Approximate values from a learned model for known or invented materials (not first-principles results).

Compound & Space group & Theory & Remark & Result \\
\hline
Pm-3m SrTiO3(100) on Pmc21 AlGaN2(100) [wurtzite (11-20)] & - & ML-r2SCAN+rVV10 with HSE06 band edges & - & valence offset (film less substrate) -0.9 eV \\
a-HfO$_2$/Sn$_3$Zn interface & - & ML-r²SCAN & a learned potential made the glass & unrelaxed work of separation 0.6 J/m² \\
SrFe(TeO3)2 & C2/c & ML-r2SCAN+U and HSE06 & - & electronic permittivity 3.5 \\
Sc-Cr-Ga compound Sc$_2$CrGa$_3$ & P6$_3$/mmc & ML-r²SCAN & - & formation energy -0.5 eV/atom \\